Estimates from a network trained on simulations (not calculations).

Within ML-r2SCAN+rVV10, 1L SnS/NiSi2(110) is found to have an ideal work of separation (unrelaxed) of 0.62 J m-2.

Within ML-r2SCAN+rVV10, 1L PtTe2/In(101) is found to have an ideal work of separation (unrelaxed) of 0.57 J m-2.